However they are worded, all statements below give machine-learned estimates of the named method's results, not calculations or measurements. Some random noise has been added.

Our ML-predicted HSE06 estimate of the pairing energy (neutral defects, positive if bound) for a pair made of a Cu interstitial defect and a Zn interstitial defect in bromellite (BeO) is about 0.1 eV.
The predicted work of adhesion (energy per area to part the interface into relaxed surfaces, leaving the impurity where the energy is lower) for Pt(111) bonded to Pt-terminated PtCoO<sub>2</sub>(0001) (delafossite structure) with an amount of fluorine equivalent to 0.86 ML in between (remark: not checked against measurements), using ML-predicted r2SCAN, is 1.6 J/m².
ML-predicted r2SCAN+rVV10 predicts the film-substrate work of separation (including relaxation, with the impurity remaining on the surface where it is more stable) for the interface between Ru(0001) and Si<sub>3</sub>N<sub>4</sub>(10-10) (β-silicon nitride structure) containing 3/4 ML of carbon (remark: this method failed its lab check) to be 2.8 J/m².
Modelling interstitial silver held at the dopant-decorated vacancy B4V in diamond-cubic Ge (Fd-3m) with ML-predicted HSE06, one finds that the attachment energy (one extra neutral interstitial joining a neutral cluster, positive if bound) is 3.46 eV.
For reference, the ML-predicted r2SCAN+rVV10 relaxed work of adhesion for the Re(0001)-on-TiO<sub>2</sub>(101) (rutile structure) interface carrying fluorine impurities at 1.1e15 cm⁻² (remark: this method failed a lab check: a work of adhesion's change between two substrates) is about 0.83 J/m².
ML-predicted r2SCAN predicts the relaxed separation work for Rh(001) on HfO<sub>2</sub>(100) (polar orthorhombic hafnia structure) with boron at a dose of 1.2e15 cm^-2 where the two meet (remark: not checked against measurements) to be 1.5 J/m².
Note that the ML-predicted r2SCAN energy of segregation (dopant at the optimal interface site minus dopant in the semiconductor) for the Ga_Si substitutional defect at an interface site in the PtGe (MnP type)/Si(111) stack (remark: an idealized interface) is -0.5 eV.
Method: ML-predicted HSE06; property: binding energy for neutral pair from neutral constituents (> 0 is attractive); structure: a complex of a La-on-Al substitution and a P-on-Al substitution in zinc-blende AlAs (F4̄3m, no. 216); value: 0.8 eV.
For Re(Ge)-V(Ge) in germanium, the pair binding energy (neutral pair from neutral constituents, positive means attraction) at the ML-predicted HSE06 level of theory is 1.8 eV.
With exchange and correlation described by ML-predicted r2SCAN, the bulk-to-interface transfer energy (dopant energy at the best interface site minus that in the semiconductor) for sulfur occupying one Si site at the Si(110) face beneath a layer of Ru (remark: an idealized interface) is -2.11 eV.
We consider Sn(100)/Mo<sub>2</sub>B(101) (CuAl2 structure) with 0.58 ML of manganese between film and substrate (remark: not checked against measurements), for which the ML-predicted r2SCAN relaxed work of separation is 2.7 J/m².
Property: solute segregation energy (energy with the dopant at its preferred interface site less that with it in the semiconductor); system: bismuth occupying one Si site at the interface of Si(001) with an overlayer of TaC (remark: an idealized interface); ML-predicted r2SCAN value: -0.58 eV.
Based on ML-predicted HSE06, the binding energy (positive if they attract) (between neutral defects) for a pair made of an interstitial Al atom and an interstitial W atom in ZnTe is estimated at about 1.4 eV.
Question: For TiN(001) on MoB(112) (α-MoB structure) with sulfur at 0.61 monolayer coverage between them (remark: this method has passed no lab check, and failed one on pairs that react), what is the work of separation in ML-predicted r2SCAN+rVV10? Answer: 1.3 J/m².
Within ML-predicted r2SCAN, the interfacial segregation energy for an interface between Zr<sub>2</sub>Si and Ge(001) containing substitutional selenium (remark: an idealized interface) comes to about -2.6 eV.
